Approximate values from a learned model for possibly hypothetical materials.

With ML-r2SCAN and r2SCAN+rVV10, we obtain for InSnBiO$_{5}$ (P2$_{1}$/m, No. 11) a static k value of 22.5.
Calculations on La4Nd2Sn6O21 (P21/c) with ML-HSE06 hybrid DFT yield a static k value of 18.7.